Surrogate-model predictions

estimated r2SCAN+rVV10 predicts that ScTe(101̄0) on top of AlNbO₄(001) (remark: this method failed a lab check: work of separation) has a work of separation of 0.22 J/m².

estimated r2SCAN+rVV10 gives MoGe₂(100) on top of InBi(001) a work of separation of 1.2 J/m².

estimated r2SCAN+rVV10 gives MoO₃(100) on top of Th₂N₂Te(103) a work of separation of 0.96 J/m².

estimated r2SCAN+rVV10 predicts that ZnSe(100) on top of Cs₂S₃(010) has a work of separation of 0.6 J/m².

estimated r2SCAN+rVV10 gives Ta₄AlC₃(0001) on top of hexagonal GaN(0001)B (remark: this method failed a lab check: work of separation) a work of separation of 4.1 J/m².

estimated r2SCAN+rVV10 gives V₃Si(100) on top of NaYS₂(0001) (remark: this method failed a lab check: work of separation) a work of separation of 0.87 J/m².

estimated r2SCAN+rVV10 gives Fd-3m ZnAl2S4(100) on Pnma Sr3SiO(010) a work of separation of 2.22 J/m².

estimated r2SCAN+rVV10 predicts that LaZn(100) on top of W₂B(211) has a work of separation of 3.64 J/m².

estimated r2SCAN+rVV10 gives the interface between Au(001) and MoO₂(100) (remark: this method has passed no lab check, and failed one on pairs that react) a work of separation of 1.15 J/m².

estimated r2SCAN+rVV10 gives HfSe₂(0001) on top of Bi₂Te₂Se(0001) a work of separation of 0.24 J/m².

estimated r2SCAN+rVV10 predicts that Pm-3m NbIr3(100) on Fd-3m Fe3O4(100) has a work of separation of 3.47 J/m².

estimated r2SCAN+rVV10 gives P42/mnm TiO2(100) on Fd-3m Ge(100) a work of separation of 0.8 J/m².